Q: What does ML-r2SCAN with HSE06 band edges give for the Pt3In/diamond(110) interface (remark: this method failed a lab check)?
A: The electron barrier is 4.10 eV.

Task: estimate the ML-DFT (r2SCAN) result for an AgO2(01-12) slab in R-3m, rhombohedral.
Answer: work function 6.20 eV

Q: What does ML-r2SCAN+rVV10 with HSE06 band edges give for F-43m GaAs(110) on R-3m TlBiS2(01-12)?
A: The valence offset (film less substrate) is 0.36 eV.

Task: estimate the ML-DFT (r2SCAN) result for the (210) surface of Cu3NbO4 in Pnma.
Answer: ionization energy 5.18 eV

Q: What does ML-DFT (r2SCAN) give for C6Nb12Si5Sn in P-62m, hexagonal?
A: The formation energy is -0.56 eV per atom.

Task: estimate the ML-DFT (r2SCAN) result for Ca2SnO2S2 in C2/m.
Answer: estimated band gap 2.86 eV

Q: What does ML-hybrid DFT (HSE06) give for GeO6W2 in Cmcm, orthorhombic?
A: The estimated band gap is 0.43 eV.

Q: What does ML-DFT (r2SCAN) give for Ga2Ni4PrSi in R-3m, rhombohedral?
A: The formation energy is -0.53 eV per atom.

Task: estimate the ML-r2SCAN on a learned potential's paths result for Pt migration by the interstitial mechanism in Pd14PtAl in Amm2 (path: the easiest).
Answer: migration barrier 0.73 eV

Task: estimate the ML-DFT (r2SCAN) result for melt-quenched amorphous gallium barium oxide (Ba/(Ga+Ba) = 0.07) (remark: a learned potential made the glass).
Answer: static dielectric constant 11.2

Q: What does ML-r2SCAN with HSE06 band edges give for S_i in MgS4W in P2/c, monoclinic (remark: further charges may be stable)?
A: The transition level above valence band (+1/0) is 0.57 eV.

Task: estimate the ML-DFT (r2SCAN) result for Co9Ga7Ir2Nb in Pm, monoclinic.
Answer: estimated band gap 0.00 eV